Surrogate-model predictions

When I4/mcm TiSb2(110) on Pm-3n V3Si(111) is calculated with ML-estimated r2SCAN+rVV10, the interface separation energy is 3.09 J m⁻². When an orthorhombic HfGe2 (001)/rhombohedral CaPdF6 (01-12) junction is calculated with ML-estimated r2SCAN+rVV10 (remark: this method failed a lab check: work of separation), the interface separation energy is 2.64 J m⁻². When Fm-3m Al(111) on C2/m Sc2Si2O7(010) is calculated with ML-estimated r2SCAN+rVV10 (remark: this method failed a lab check: work of separation), the interface separation energy is 1.1 J m⁻². We ran ML-estimated r2SCAN+rVV10 on a cubic BaMoO3 (100)/hexagonal CuScO2 (11-20) junction (remark: this method failed a lab check: work of separation) and found that its interface separation energy is 1.53 J m⁻². We ran ML-estimated r2SCAN+rVV10 on Pm-3m LaPd3(111) on P63/mmc V2AlC(0001) and found that its interface separation energy is 3.75 J m⁻². When a tetragonal Mg2NF (101)/tetragonal AgAlSe2 (110) junction is calculated with ML-estimated r2SCAN+rVV10, the interface separation energy is 1.4 J m⁻². We ran ML-estimated r2SCAN+rVV10 on P-3m1 CaCd2As2(0001) on Fm-3m GeTe(111) and found that its interface separation energy is 0.65 J m⁻². We ran ML-estimated r2SCAN+rVV10 on a cubic Ti3AlN (110)/cubic Cr (100) junction and found that its interface separation energy is 3.85 J m⁻².